- bilayer NiPHO3: ML-r2SCAN+rVV10 (remark: this method failed a lab check) separation energy per unit area 0.307 J/m²
- two-layer FeCl$_2$ slab: ML-r2SCAN+rVV10 (remark: this method failed a lab check) separation energy per unit area 0.207 J/m²
- bilayer MnCl2: ML-r2SCAN+rVV10 (remark: this method failed a lab check) separation energy per unit area 0.188 J/m²
- bilayer V2Te3: ML-r2SCAN+rVV10 (remark: this method failed a lab check) separation energy per unit area 0.343 J/m²